Estimates, from a fitted model

For each compound: ML-estimated volume per atom [Å³]; ML-estimated melting point [K]; ML-estimated bulk modulus [GPa]; ML-estimated Debye temperature θ_D [K]
Rb2MgH12S2O14: 11.1 610 23.8 331
ClC2ON9H3: 11.6 373 12.5 267
GaTeCl7: 30 409 10.0 152
K3PWS7: 26 905 18.1 190
monoclinic Ag2As2PdO7 [C2/c]: 14.2 946 55 209
CuH6Pb4Te2O14: 12.4 905 50.0 262
ZrBiPt: 21 1628 125 206
AgRb4F2CrGe2: 27 885 24.3 181
monoclinic LaCl3O10 [P21/c]: 14.5 559 34.0 279
WH4Cl2O4: 13.8 437 16.3 217
MoSeO6: 13.9 707 32.2 323
CdP2H12Ho4W4O4: 11.0 1165 98 337
Cr0.14Te0.75Pb0.86Se0.25 [Fm-3m]: 31 1079 40.0 160
Er2Mn3Cu9Au7: 15.4 1296 127 242
DyAgSb: 24 1693 69 230
Mn4Si4ZrAl2H2O18: 10.7 1510 139 602
Yb2SiSnO7: 12.1 2156 168 476
SrNi2: 17.1 1239 83 250
GdN2: 12.6 1869 151 408
Mg1.92Li0.08GeB2Rh5: 12.6 1746 201 420
Cs2TlLu2Cl11: 31 861 13.3 132
SSiH8C5NCl3: 13.8 378 8.7 213
Nd3InFeS7: 22 1595 62 266
Al4CBr3O: 22 1024 28.5 274